formula & symmetry & theory & average interband dielectric loss factor ε″ over the 800–2500 nm band \\
\hline
Sc$_{6}$SnSe$_{4}$ & Cmcm & ML-r2SCAN meta-GGA & 31.5 \\
Ca$_{2}$Zn$_{4}$Ga$_{5}$Co$_{2}$Sn & P-4m2 & ML-r2SCAN meta-GGA & 40.2 \\
CoBe12 & I4/mmm & ML-r2SCAN meta-GGA & 27.7 \\
BaSc3Ni4Ge3 & Ibam & ML-r2SCAN meta-GGA & 27.0 \\
Te3Al5 & Cmcm & ML-r2SCAN meta-GGA & 18.0 \\
LaRh$_{2}$ & P6$_{3}$/mmc & ML-r2SCAN meta-GGA & 46.9 \\
Au$_{2}$TiSn & P4/mmm & ML-r2SCAN meta-GGA & 35.6 \\
Ti$_{6}$VIrPd$_{5}$Pt$_{2}$Rh & R3m & ML-r2SCAN meta-GGA & 40.8 \\